Task: estimate the ML-r2SCAN+U result for Ag2NiThKO6 [P2_1, #4].
Answer: largest local moment 1.50 Bohr magnetons

Q: What does ML-r2SCAN+U and HSE06 give for Mg2InSbO6 [R3]?
A: The largest energy harvesting figure of merit e31,f²/ε is 2.10 GPa.